## amorphous 59HfO₂·23ZrO₂·12TiO₂·6SrO
ML-r2SCAN+rVV10 results
remark: a learned potential made the glass
E_form: -3.66 eV/atom

## H₆O₆Rb₂Sn(0001) surface in R3̄, no. 148, from the bulk band edges
ML-r²SCAN results
ionisation energy: 5.19 eV

## Sr0.5Pb0.5Zr0.75Hf0.25O3/SrSnO3 on NdScO3(001)
an ML model of a dielectric-dependent hybrid + spin-orbit coupling results
remark: this method failed a lab check
conduction band offset Ec(SrSnO₃) − Ec(Sr₀.₅Pb₀.₅Zr₀.₇₅Hf₀.₂₅O₃): -1.24 eV

## Ta6Ga9SiPdSe2 in P1
ML-r²SCAN results
G-modulus: 75 GPa